Estimates, from a fitted model

ML-estimated modulus of elasticity [GPa]
Ti3Si0.3Ge0.7C2 317
Sn0.2Si0.8PbO3 87
Ti0.75W0.25 82
Be5Sn3 130
Sr3TiSn2O9 231
Sr3NPO3 95
RhWBr 68
B2Se4Sn 47.4
CaCu 37.4
ClO 10.8
SrAl4Os 129
Ho2S0.6O2.4 183
Nb7.5Co5.5 222
Mo3C 363
Mn0.04TeSr0.96 54
DyAl3C3 293